Estimates, from a fitted model

For each compound: ML-estimated work function [electronvolts]; ML-estimated thermal conductivity [W/(m K)]; ML-estimated Debye temperature [K]
aluminium monosulfide | 5.6, 11.6, 323
AlFe₄Gd₃O₁₂ | 4.6, 3.73, 506
Ir4Mn | 5.2, 45.0, 374
Ge₀.₀₅N₀.₉₅ | 5.6, 1.87, 165
Er₄TiSi₆Rh₂ | 3.9, 3.46, 383
Al₆Eu | 3.8, 14.0, 384
AgPb₃O | 4.2, 10.0, 121
Ca₀.₄Sr₀.₆Pd₃P | 3.9, 14.9, 226
Sr3.68Ba0.32OCl6 | 3.8, 1.06, 247
La₀.₁₅Sr₀.₈₅B₆ | 2.8, 17.3, 813
Sc₄In₃Te | 3.8, 16.4, 270
La0.96Nd0.04B5.86 | 2.8, 97, 729
P₀.₉₉₅₈Se₀.₀₀₄₂ (space group Cmce) | 4.2, 26.5, 300
CaO₆ (space group Pm3̄m) | 5.5, 2.26, 312
KSr2Al(CN2)4 | 4.3, 2.39, 362
RbScTe₂ | 4.1, 1.50, 195